Estimated by a model fitted to DFT

## ZB gallium arsenide, Ni-Mg pair ($\mathrm{Ni_{Ga}}$–$\mathrm{Mg_{Ga}}$)
estimated HSE06 hybrid DFT results
binding energy (positive if they attract) (Mg_Ga(-1) + Ni_Ga(0) → Mg_Ga–Ni_Ga(-1)): 0.05 eV

## 2H-WS2 in P63/mmc, Na on W's site next to interstitial Cu
ML-HSE06 hybrid DFT results
remark: shallow levels aren't counted
transition level above valence band (0/-1): 0.29 eV

## InGaZnO4 in P2/m, Ca on Zn's site next to interstitial O, an ordered alloy
estimated HSE06 hybrid DFT results
binding energy (positive if they attract) (Ca_Zn(0) + O_i(+1) → Ca_Zn–O_i(+1)): 0.27 eV

## wurtzite gallium nitride in P6$_{3}$mc, P-Al pair ($\mathrm{P_{Ga}}$–$\mathrm{Al_{Ga}}$)
ML-HSE06 hybrid DFT results
binding energy (positive if they attract) (Fermi level at the valence band's top): -0.03 eV

## tetragonal SrTiO3 in I4/mcm, C on Sr's site next to interstitial O
estimated HSE06 hybrid DFT results
remark: shallow levels aren't counted
transition level above valence band (-2/-4): 3.36 eV

## rutile germanium dioxide, diffusion of interstitial Mo, +3 charge state
ML-predicted r2SCAN meta-GGA results
migration barrier: 2.03 eV

## 2H-aluminum nitride, Fe-S pair ($\mathrm{Fe_{i}}$–$\mathrm{S_{N}}$)
estimated HSE06 hybrid DFT results
remark: shallow levels aren't counted
transition level above valence band (+1/0): 5.11 eV

## h-boron nitride, Sc-B pair ($\mathrm{Sc_{B}}$–$\mathrm{B_{N}}$)
ML-predicted HSE06 hybrid DFT results
remark: shallow levels aren't counted
transition level above valence band (+1/0): 1.74 eV

## HfSiO4 in I41/amd, Al on Hf's site next to a vacancy of Si
ML-predicted HSE06 hybrid DFT results
binding energy (positive if they attract) (Al_Hf(-1) + v_Si(-4) → Al_Hf–v_Si(-5)): -1.02 eV

## cubic Y2O3 in Ia-3, Ag on Y's site next to Zn on Y's site
ML-predicted HSE06 hybrid DFT results
binding energy (positive if they attract) (between neutral defects): 1.02 eV

## baddeleyite (zirconia), vacancy-Cu pair ($\mathrm{V_{Zr}}$–$\mathrm{Cu_{Zr}}$)
ML-predicted HSE06 hybrid DFT results
binding energy (positive if they attract) (Cu_Zr(-1) + v_Zr(-1) → Cu_Zr–v_Zr(-2)): 1.19 eV

## wurtzite beryllium oxide, Re-Cl pair ($\mathrm{Re_{Be}}$–$\mathrm{Cl_{O}}$)
estimated HSE06 hybrid DFT results
binding energy (positive if they attract) (between neutral defects): 3.35 eV

## α-alumina, Te-B pair ($\mathrm{Te_{O}}$–$\mathrm{B_{Al}}$)
estimated HSE06 hybrid DFT results
remark: shallow levels aren't counted
transition level above valence band (+1/0): 2.2 eV

## zinc-blende ZnSe, Cu-Zr pair ($\mathrm{Cu_{i}}$–$\mathrm{Zr_{Zn}}$)
ML-HSE06 hybrid DFT results
binding energy (positive if they attract) (Zr_Zn(+2) + Cu_i(+1) → Zr_Zn–Cu_i(+3)): -0.57 eV

## cubic Sc2O3, F on O's site next to Na on Sc's site
ML-predicted HSE06 hybrid DFT results
binding energy (positive if they attract) (between neutral defects): 4.96 eV

## 2H-MoS2 in P63/mmc, Ca on Mo's site next to Ti on Mo's site
ML-estimated HSE06 hybrid DFT results
remark: shallow levels aren't counted
transition level above valence band (-1/-2): 0.7 eV

## bixbyite indium oxide, Mn-Sn pair ($\mathrm{Mn_{i}}$–$\mathrm{Sn_{In}}$)
estimated HSE06 hybrid DFT results
binding energy (positive if they attract) (Sn_In(+1) + Mn_i(+2) → Sn_In–Mn_i(+3)): -0.75 eV

## ZnTe in F-43m, C on Te's site next to I on Te's site
estimated HSE06 hybrid DFT results
remark: shallow levels aren't counted
transition level above valence band (+1/-1): 0.09 eV

## wurtzite ZnO in P63mc, In on Zn's site next to Sr on Zn's site
ML-estimated HSE06 hybrid DFT results
binding energy (positive if they attract) (Fermi level at the conduction band's bottom): -0.03 eV

## beta-gallium oxide in C2/m, Sn-N pair ($\mathrm{Sn_{Ga}}$–$\mathrm{N_{O}}$)
surrogate HSE06 hybrid DFT results
binding energy (positive if they attract) (between neutral defects): 2.48 eV

## ceria (CeO2) in Fm-3m, interstitial C next to interstitial Li
ML-predicted HSE06 hybrid DFT results
binding energy (positive if they attract) (C_i(+4) + Li_i(+1) → C_i–Li_i(+5)): -0.11 eV

## monoclinic hafnium oxide in P2$_{1}$/c, K-Y pair ($\mathrm{K_{i}}$–$\mathrm{Y_{Hf}}$)
ML-HSE06 hybrid DFT results
binding energy (positive if they attract) (Y_Hf(0) + K_i(+1) → Y_Hf–K_i(+1)): 0.18 eV

## 4H-SiC in P63mc, Au on C's site next to Ga on Si's site
ML-HSE06 hybrid DFT results
binding energy (positive if they attract) (Au_C(-1) + Ga_Si(-1) → Au_C–Ga_Si(-2)): -0.03 eV

## orthorhombic yttrium fluoride, diffusion of interstitial W, +6 charge state
surrogate r2SCAN meta-GGA results
migration barrier: 2.71 eV

## cubic indium phosphide in F$\bar{4}$3m, Na-vacancy pair ($\mathrm{Na_{i}}$–$\mathrm{V_{In}}$)
surrogate HSE06 hybrid DFT results
binding energy (positive if they attract) (v_In(-1) + Na_i(+1) → v_In–Na_i(0)): 0.72 eV

## HfZrO4 in Pc, Ge on Zr's site next to Se on O's site, an ordered alloy
ML-HSE06 hybrid DFT results
binding energy (positive if they attract) (Ge_Zr(+1) + Se_O(+6) + h⁺ → Ge_Zr–Se_O(+8)): 1.47 eV

## hexagonal La2O3 in P-3m1, Cl on O's site next to interstitial Cl
surrogate HSE06 hybrid DFT results
remark: shallow levels aren't counted
transition level above valence band (+2/0): 2.44 eV

## rutile SnO2 in P42/mnm, Br on O's site next to Li on Sn's site
ML-HSE06 hybrid DFT results
remark: shallow levels aren't counted
transition level above valence band (+3/+1): 0.66 eV

## diamond-cubic carbon, diffusion of interstitial Au, neutral
surrogate HSE06 hybrid DFT results
migration barrier: 4.51 eV

## zinc-blende gallium antimonide, N-Ge pair ($\mathrm{N_{Sb}}$–$\mathrm{Ge_{Ga}}$)
surrogate HSE06 hybrid DFT results
remark: shallow levels aren't counted
transition level above valence band (+1/0): 0.51 eV

## low quartz (silica), C-B pair ($\mathrm{C_{i}}$–$\mathrm{B_{Si}}$)
ML-predicted HSE06 hybrid DFT results
binding energy (positive if they attract) (B_Si(-1) + C_i(0) → B_Si–C_i(-1)): 1.03 eV

## ZrSiO$_{4}$ (zirconium silicate) in I4$_{1}$/amd, Y-Al pair ($\mathrm{Y_{Si}}$–$\mathrm{Al_{Zr}}$)
estimated HSE06 hybrid DFT results
remark: shallow levels aren't counted
transition level above valence band (+1/0): 0.55 eV